At the ML-r2SCAN+rVV10 level, LiBe2AlS4 (001) (Pmn2_1, #31) shows an ionization energy of 6.68 eV.

According to ML-r2SCAN+rVV10 with HSE06 band edges, CsCuO(110) with a NaHF2(01-12) overlayer has a valence offset (film less substrate) of -6.85 eV.